{"compound": "Ti(0001) on CaO(110) (rock salt structure)", "method": "ML-r2SCAN+rVV10 with HSE06 band edges", "electron barrier height [eV]": 1.14}
{"compound": "Pt3Sn(111) on YVO4(100) (zircon structure)", "method": "ML-r2SCAN+rVV10 with HSE06 band edges", "electron barrier height [eV]": 0.66}
{"compound": "Ir(001) deposited on AlPO4(10−12)", "method": "ML-r2SCAN+rVV10 with HSE06 band edges", "electron barrier height [eV]": 3.45}
{"compound": "Zr(0001) deposited on Mg-terminated KMgF3(001)", "method": "ML-r2SCAN+rVV10 with HSE06 band edges", "electron barrier height [eV]": 3.18}
{"compound": "W(110) deposited on LiNbO3(11−20)", "method": "ML-r2SCAN+rVV10 with HSE06 band edges", "electron barrier height [eV]": 0.92}
{"compound": "Cu(001) deposited on Ca-terminated CaZrO3(010)", "method": "ML-r2SCAN+rVV10 with HSE06 band edges", "electron barrier height [eV]": 1.98}
{"compound": "Rh(111) on SrHfO3(001) (orthorhombic perovskite structure)", "method": "ML-r2SCAN+rVV10 with HSE06 band edges", "electron barrier height [eV]": 2.48}
{"compound": "Ru(0001) deposited on KBr(110)", "method": "ML-r2SCAN+rVV10 with HSE06 band edges", "electron barrier height [eV]": 2.08}
{"compound": "Tl(0001) deposited on Li2O(110)", "method": "ML-r2SCAN+rVV10 with HSE06 band edges", "electron barrier height [eV]": 3.53}
{"compound": "Os(0001) deposited on Sr-terminated SrSnO3(010)", "method": "ML-r2SCAN+rVV10 with HSE06 band edges", "electron barrier height [eV]": 0.52}
{"compound": "CuZn(110) on LaScO3(001) (orthorhombic perovskite structure)", "method": "ML-r2SCAN+rVV10 with HSE06 band edges", "electron barrier height [eV]": 2.51}
{"compound": "Na(110) deposited on Ca-terminated CaSnO3(010)", "method": "ML-r2SCAN+rVV10 with HSE06 band edges", "electron barrier height [eV]": 0.20}
{"compound": "Co(0001) deposited on rutile-type SiO2(110)", "method": "ML-r2SCAN+rVV10 with HSE06 band edges", "electron barrier height [eV]": 3.74}
{"compound": "Pt3Sn(111) deposited on SrF2(111)", "method": "ML-r2SCAN+rVV10 with HSE06 band edges", "electron barrier height [eV]": 4.11}
{"compound": "RuAl(110) deposited on LiCl(001)", "method": "ML-r2SCAN+rVV10 with HSE06 band edges", "electron barrier height [eV]": 3.77}
{"compound": "Ag(111) deposited on Si-terminated La2SiO5(010)", "method": "ML-r2SCAN+rVV10 with HSE06 band edges", "electron barrier height [eV]": 2.43}
{"compound": "RuAl(110) deposited on Hf-terminated SrHfO3(010)", "method": "ML-r2SCAN+rVV10 with HSE06 band edges", "electron barrier height [eV]": 2.53}
{"compound": "Al(001) on Li3PO4(110) (lithiophosphate structure)", "method": "ML-r2SCAN+rVV10 with HSE06 band edges", "electron barrier height [eV]": 4.06}
{"compound": "Ga(010) deposited on La2SiO5(−101)", "method": "ML-r2SCAN+rVV10 with HSE06 band edges", "electron barrier height [eV]": 2.64}
{"compound": "Pd(001) deposited on rutile-type TiO2(101)", "method": "ML-r2SCAN+rVV10 with HSE06 band edges", "electron barrier height [eV]": 0.85}
{"compound": "Cu3Au(111) deposited on YF3(010)", "method": "ML-r2SCAN+rVV10 with HSE06 band edges", "electron barrier height [eV]": 4.10}
{"compound": "V(110) deposited on CdF2(111)", "method": "ML-r2SCAN+rVV10 with HSE06 band edges", "electron barrier height [eV]": 0.17}
{"compound": "Tl(0001) deposited on KCl(110)", "method": "ML-r2SCAN+rVV10 with HSE06 band edges", "electron barrier height [eV]": 2.48}
{"compound": "Pb(111) deposited on Bi2O3(010)", "method": "ML-r2SCAN+rVV10 with HSE06 band edges", "electron barrier height [eV]": 1.12}
{"compound": "Ir(001) deposited on Li2O(110)", "method": "ML-r2SCAN+rVV10 with HSE06 band edges", "electron barrier height [eV]": 3.75}
{"compound": "La(001) deposited on Zr-terminated CaZrO3(010)", "method": "ML-r2SCAN+rVV10 with HSE06 band edges", "electron barrier height [eV]": 0.85}
{"compound": "CuPd(110) deposited on SnO(001)", "method": "ML-r2SCAN+rVV10 with HSE06 band edges", "electron barrier height [eV]": -0.18}
{"compound": "Pt3Sn(111) on TiO2-ended BaTiO3(001) (cubic perovskite structure)", "method": "ML-r2SCAN+rVV10 with HSE06 band edges", "electron barrier height [eV]": 0.40}
{"compound": "Au(001) deposited on La2SiO5(−101)", "method": "ML-r2SCAN+rVV10 with HSE06 band edges", "electron barrier height [eV]": 3.55}
{"compound": "Cu3Au(111) deposited on Zr-terminated CaZrO3(010)", "method": "ML-r2SCAN+rVV10 with HSE06 band edges", "electron barrier height [eV]": 2.41}
{"compound": "Sn(100) on B2O3(01−11) (trigonal boria structure)", "method": "ML-r2SCAN+rVV10 with HSE06 band edges", "electron barrier height [eV]": 3.02}
{"compound": "Cu3Au(111) on Sr-ended SrHfO3(101) (orthorhombic perovskite structure)", "method": "ML-r2SCAN+rVV10 with HSE06 band edges", "electron barrier height [eV]": 2.76}